Formula, Theory, Remark, n-type Schottky barrier height [eV]
ZrS3 monolayer supported on Mo(110), ML-r2SCAN+rVV10 with HSE06 band edges, this method failed a lab check, -0.04
InSe monolayer supported on ZrN(100), ML-r2SCAN+rVV10 with HSE06 band edges, this method failed a lab check, 0.26